Estimated by a model fitted to DFT

## bixbyite Sc2O3, Co_i-Cu_i complex
surrogate HSE06 results
remark: shallow levels aren't counted
transition level above valence band (+2/+1): 4.46 eV

## monoclinic HfO2, Be atom occupying a Hf site next to Ti on the Hf site
estimated HSE06 results
remark: shallow levels aren't counted
transition level above valence band (+2/+1): 0.31 eV

## fluorite CaF2, 1NN complex of Sr at a site normally held by Ca with one In atom in place of a host Ca atom
ML-HSE06 results
complex binding energy, In_Ca(-1) + Sr_Ca(0) → In_Ca–Sr_Ca(-1): 0.15 eV

## monoclinic ZrO2, interstitial Si carrying total charge +2
ML-HSE06 results
long-range migration barrier: 2.59 eV

## Al2O3 (space group R-3c), interstitially diffusing N, q = +1, corundum
surrogate r2SCAN results
migration barrier: 2.7 eV

## rhombohedral LaAlO3 (space group R-3c), nearest-neighbor pair of a Re atom occupying a La site and Ba on the Al site
ML-HSE06 results
remark: shallow levels aren't counted
thermodynamic charge transition level (+5/+4) from the valence band: 0.39 eV

## 4H-SiC, P_C-V_Si complex
ML-predicted HSE06 results
remark: shallow levels aren't counted
position of the +1/0 level above the VBM: 0.45 eV

## hafnon, HfSiO4, Re_Si-Se_O pair
surrogate HSE06 results
remark: shallow levels aren't counted
ε(0/-1) referenced to the valence band edge: 5.31 eV